Surrogate-model predictions

* TaP(001)/Li(100) junction: ML-estimated r2SCAN+rVV10 work of separation W_sep 2.6 J m⁻²